AuGa on diamond(001) | ML-r2SCAN meta-GGA | interface energy per unit area: 4.13 J m⁻²
SrGe on ZnO(0001̄) | ML-r2SCAN meta-GGA | interface energy per unit area: -1.95 J m⁻²
RhGe on Ge(110) | ML-r2SCAN meta-GGA | interface energy per unit area: 0.89 J m⁻²
YSi on GaSb(110) | ML-r2SCAN meta-GGA | interface energy per unit area: 0.01 J m⁻²
V2AlC on AlGaN2(0001) | ML-r2SCAN meta-GGA | interface energy per unit area: -0.06 J m⁻²
Ni₃B on ZnO(0001̄) | ML-r2SCAN meta-GGA | interface energy per unit area: 1.73 J m⁻²
Fe on GaSb(001) | ML-r2SCAN meta-GGA | interface energy per unit area: 3.33 J m⁻²
Rh on β-Ga₂O₃(001) | ML-r2SCAN meta-GGA | interface energy per unit area: 2.34 J m⁻²
Sn on AlN(101̄0) | ML-r2SCAN meta-GGA | interface energy per unit area: 1.94 J m⁻²
HfB₂ on ZnSe(001) | ML-r2SCAN meta-GGA | interface energy per unit area: 1.12 J m⁻²
PdGa₅ on AlN(0001̄) | ML-r2SCAN meta-GGA | interface energy per unit area: 1.46 J m⁻²
Ti₃Rh₅ on AlN(101̄0) | ML-r2SCAN meta-GGA | interface energy per unit area: 2.20 J m⁻²
Fe₃Ge on c-BN(110) | ML-r2SCAN meta-GGA | interface energy per unit area: 4.49 J m⁻²
Hf₂Si on Cd₂SeTe(001) | ML-r2SCAN meta-GGA | interface energy per unit area: 0.31 J m⁻²
Cd on GaP(110) | ML-r2SCAN meta-GGA | interface energy per unit area: 0.71 J m⁻²
Ru₂P on Ge(001) | ML-r2SCAN meta-GGA | interface energy per unit area: 0.80 J m⁻²
La2Ni3 on GaP(110) | ML-r2SCAN meta-GGA | interface energy per unit area: -1.73 J m⁻²
IrSn2 on H-terminated diamond(001) | ML-r2SCAN meta-GGA | interface energy per unit area: 1.12 J m⁻²
YB₂ on InAs(001) | ML-r2SCAN meta-GGA | interface energy per unit area: 0.22 J m⁻²
RhSn₂ on GaP(110) | ML-r2SCAN meta-GGA | interface energy per unit area: 0.95 J m⁻²
Cr3Si on AlAs(110) | ML-r2SCAN meta-GGA | interface energy per unit area: 2.23 J m⁻²
ZrIr₂ on ZnO(101̄0) | ML-r2SCAN meta-GGA | interface energy per unit area: -0.48 J m⁻²
Er2Pt on c-BN(110) | ML-r2SCAN meta-GGA | interface energy per unit area: 2.38 J m⁻²
LuSi on InP(110) | ML-r2SCAN meta-GGA | interface energy per unit area: -0.25 J m⁻²
NbH₂ on GaAs(110) | ML-r2SCAN meta-GGA | interface energy per unit area: 1.10 J m⁻²
WIr on ZnO(10-10) | ML-r2SCAN meta-GGA | interface energy per unit area: 2.21 J m⁻²
ScRu on AlAs(001) | ML-r2SCAN meta-GGA | interface energy per unit area: -0.11 J m⁻²
MoSi₂ on ZnO(101̄0) | ML-r2SCAN meta-GGA | interface energy per unit area: 1.35 J m⁻²
Li on AlN(0001) | ML-r2SCAN meta-GGA | interface energy per unit area: 1.26 J m⁻²
HfB₂ on InAs(110) | ML-r2SCAN meta-GGA | interface energy per unit area: 1.86 J m⁻²
Hf₂Ni on GaSb(110) | ML-r2SCAN meta-GGA | interface energy per unit area: 0.26 J m⁻²
VNi₂Ga on diamond(110) | ML-r2SCAN meta-GGA | interface energy per unit area: 3.55 J m⁻²